crystal & space group & case & theory & ionization energy [eV] \\
\hline
(10-1)-oriented YPtF₇ surface & P2₁ & from the bulk band edges & ML-r2SCAN & 9.04 \\